Rough figures, taken from calculations and perturbed at random.

The short answer is that the approximate HSE06 binding energy (positive if they attract) (between neutral defects) for Al on Ti's site next to interstitial H in tetragonal SrTiO3 (I4/mcm) (remark: sensitive to the host's soft mode; the perfect host can distort, which the reference lacks) is about 3.59 eV.
Density functional theory with approximate HSE06 puts the binding energy (positive if they attract) (between neutral defects) for V_{O}-Ta_{Zr} in monoclinic ZrO2 at about 0.29 eV.
Approximate HSE06 puts the binding energy (positive if they attract) (between neutral defects) for Mg on Sc's site next to Si on Sc's site in cubic Sc2O3 (Ia-3) at 4.68 eV.
Method: approximate HSE06; property: binding energy (positive if they attract) (between neutral defects); structure: C on O's site next to Hf on Si's site in alpha-quartz SiO2 (P3221); value: -0.83 eV.
The approximate HSE06 prediction for the binding energy (positive if they attract) (between neutral defects) of H_{i}-F_{O} in baddeleyite (ZrO2) is 2.6 eV.
This section concerns V_{Sn}-Y_{Sn} in α-SnO, whose binding energy (positive if they attract) (between neutral defects) in approximate HSE06 is about 1.34 eV.
According to approximate HSE06, the binding energy (positive if they attract) (between neutral defects) for Fe_{i}-Ga_{Si} in Si-I equals 1.58 eV.
At the approximate HSE06 level, the binding energy (positive if they attract) (between neutral defects) for interstitial C next to interstitial C in diamond cubic Si (Fd-3m) is about 3.38 eV.
For reference, the approximate HSE06 binding energy (positive if they attract) (between neutral defects) for Ga on Si's site next to a vacancy of Si in 4H-SiC (P63mc) (remark: Ga_Si–v_Si(0) can rearrange into a lower defect; Ga_Si–v_Si can rearrange into a lower defect; v_Si can rearrange into a lower defect) is about 0.70 eV.
Property: binding energy (positive if they attract) (between neutral defects); system: S_{Ge}-Bi_{Ge} in diamond-cubic Ge (Fd-3m, no. 227) (remark: a level of Bi_Ge–S_Ge(0) may be missing); approximate HSE06 value: 1.3 eV.
For F_{O}-Cl_{O} in monoclinic Ga2O3, the approximate HSE06 binding energy (positive if they attract) (between neutral defects) is -0.2 eV.
For the binding energy (positive if they attract) (between neutral defects) of V_{N}-In_{Ga} in α-GaN, approximate HSE06 yields 0.8 eV.
The approximate HSE06 value of the binding energy (positive if they attract) (between neutral defects) for V_{N}-Mg_{Al} in wurtzite AlN is about 4.80 eV.
For Ta_{Mo}-F_{S} in 2H-MoS2, the binding energy (positive if they attract) (between neutral defects) expected from approximate HSE06 is 1.46 eV.
If you need the binding energy (positive if they attract) (between neutral defects) for Sc_{Hf}-Ca_{Hf} in baddeleyite-type HfO2 (remark: the host may rearrange around Ca_Hf–Sc_Hf(0); the host may rearrange around Ca_Hf(0)), approximate HSE06 gives about 0.8 eV.
